{"compound": "Au₄In₃Sb", "space_group": "Pmm2", "method": "ML-DFT-r2SCAN", "bulk resistivity at room temperature [μΩ·cm]": 18.4}
{"compound": "Cr₆Si₅", "space_group": "Ibam", "method": "ML-DFT-PBEsol", "bulk resistivity at room temperature [μΩ·cm]": 177}
{"compound": "Ca₅In₂As", "space_group": "I4/mcm", "method": "ML-DFT-r2SCAN", "bulk resistivity at room temperature [μΩ·cm]": 79}
{"compound": "EuAg4In8", "space_group": "I4/mmm", "method": "ML-DFT-PBEsol", "bulk resistivity at room temperature [μΩ·cm]": 22.9}
{"compound": "Co5Ga4As2", "space_group": "R-3m", "method": "ML-DFT-r2SCAN", "bulk resistivity at room temperature [μΩ·cm]": 29.6}
{"compound": "Ca6Zn3AgGe6", "space_group": "Cm", "method": "ML-DFT-r2SCAN", "bulk resistivity at room temperature [μΩ·cm]": 62}
{"compound": "Zr₂Fe₃Ge", "space_group": "P6₃/mmc", "method": "ML-DFT-PBEsol", "bulk resistivity at room temperature [μΩ·cm]": 47}
{"compound": "NaSr₂O", "space_group": "Cmme", "method": "ML-DFT-r2SCAN", "bulk resistivity at room temperature [μΩ·cm]": 12.0}
{"compound": "ErGaPtRh", "space_group": "I-4", "method": "ML-DFT-PBEsol", "bulk resistivity at room temperature [μΩ·cm]": 23.4}
{"compound": "Er₅Ir₄Si₁₀", "space_group": "P4/mbm", "method": "ML-DFT-r2SCAN", "bulk resistivity at room temperature [μΩ·cm]": 75}
{"compound": "YRh₂Hg", "space_group": "P4/mmm", "method": "ML-DFT-r2SCAN", "bulk resistivity at room temperature [μΩ·cm]": 12.1}
{"compound": "Mn₃Cu₂O", "space_group": "P4₁32", "method": "ML-DFT-r2SCAN", "bulk resistivity at room temperature [μΩ·cm]": 91}
{"compound": "LiCa₂Ga", "space_group": "Fm-3m", "method": "ML-DFT-r2SCAN", "bulk resistivity at room temperature [μΩ·cm]": 60}
{"compound": "GaB6IrOs3", "space_group": "Pm-3m", "method": "ML-DFT-r2SCAN", "bulk resistivity at room temperature [μΩ·cm]": 23.3}
{"compound": "Ta2Se", "space_group": "C2/m", "method": "ML-DFT-r2SCAN", "bulk resistivity at room temperature [μΩ·cm]": 124}
{"compound": "BaCu₂Zn₃", "space_group": "Pmna", "method": "ML-DFT-r2SCAN", "bulk resistivity at room temperature [μΩ·cm]": 31.9}